ML estimates for real and hypothetical materials:

Task: estimate the ML-r2SCAN+rVV10 result for double-layer HfTeSe (remark: this method failed a lab check).
Answer: work of separation 0.287 J/m^2

Q: What does ML-r2SCAN give for melt-quenched amorphous Hf–Mg–Si–O (19.3 at.% Hf, 9.1 at.% Mg, 8 at.% Si and 63.6 at.% O) (remark: a learned potential made the glass)?
A: The static relative permittivity is 13.3.

Q: What does ML-r2SCAN+rVV10 give for a (010) slab of indium aluminum selenide (InAl2Se3) (Pnnm, orthorhombic)?
A: The γ_surf is 0.28 J/m^2.

Task: estimate the ML-r2SCAN+rVV10 with HSE06 band edges result for Fm-3m Ir (111) on R-3c AlF3 (0001) (remark: this method failed a lab check).
Answer: Schottky barrier to the conduction band 4.05 eV

Q: What does ML-r2SCAN give for RbMn2S4 (P-31m)?
A: The shear modulus is 16.5 GPa.

Task: estimate the ML-r2SCAN+rVV10 with HSE06 band edges result for P63mc KSnAs (10-10)/Pmn21 Cu3AsS4 (010).
Answer: valence band lineup (KSnAs measured from Cu3AsS4) 0.80 eV

Task: estimate the ML model of the study of adsorption in HSE06+D4 (starting from r2SCAN's structures) result for a (10-2) slab of iron nickel boride (Fe3NiB4) (Pm, monoclinic).
Answer: E_ads(H) from HSE06+D4 -0.47 eV

Task: estimate the ML-r2SCAN with hybrid band edges result for amorphous Lu0.6Hf0.4O1.24N0.31 on GaN (remark: a learned potential made the glass; this method failed a lab check).
Answer: conduction band lineup (Lu0.6Hf0.4O1.24N0.31 measured from GaN) 1.30 eV